TiIn3 (I4/mmm, No. 139) / ML-r2SCAN (remark: without LO-TO splitting) / highest-frequency Γ mode without LO–TO splitting: 211 cm⁻¹
CuCrF (P-1, No. 2) / ML-r2SCAN+rVV10 (remark: without LO-TO splitting) / highest-frequency Γ mode without LO–TO splitting: 406 cm⁻¹